Estimated by a model fitted to DFT

[surrogate HSE06 hybrid DFT] Sc2O3 (space group Ia-3), Cu migration by the interstitial mechanism, bixbyite, charge +2: migration barrier = 1.07 eV
[estimated HSE06 hybrid DFT] Ge (space group Fd-3m), Au migration by the interstitial mechanism, diamond-cubic, charge +1: migration barrier = 0.18 eV